Output of a DFT surrogate for materials that may not exist (not first-principles results).

## Na2 Se2 Sr1 (P-3m1)
ML-r2SCAN results
hole mass: 1.33 m_e

## Ba2 F8 Tl1 Y1 (I-4m2)
ML-r2SCAN results
hole mass: 3.5 m_e

## KOsON4 (C2/c)
ML-r²SCAN+rVV10 results
hole mass: 2.33 m_e

## C7H4AgNO5 (P21/c)
ML-r²SCAN+rVV10 results
hole mass: 6.5 m_e